Learned estimates of DFT results for known or invented materials (not calculations):

- In(101) on LiGaO2(100) (β-NaFeO2 structure): ML-r2SCAN+rVV10 spacing 2.26 Å
- Hf3PdIrAuIn2Sb (P3m1), neutral Ir vacancy: ML-DFT-r2SCAN change of the net moment by a vacancy -0.002 μB